Learned estimates of DFT results for materials that may not exist (not simulated directly).

Q: What does ML-r2SCAN give for a-Co60Nb22Si18 (remark: a learned potential made the glass)?
A: The material density is 8.16 g/cm³.